crystal & symmetry & system & method & surface energy σ [J m-2] \\
\hline
Mg3Ge2O7 & P21 & (103) surface & ML-r²SCAN & 1.16 \\
Y9Ti3H4C2N6 & P-3m1, trigonal & (0001) facet & ML-r²SCAN & 0.63 \\
Co6RhGa2 & R-3m, rhombohedral & (10-14) facet & ML-r²SCAN & 2.07 \\
RbAuTe & P63/mmc, hexagonal & (10-13) facet & ML-r²SCAN & 0.27 \\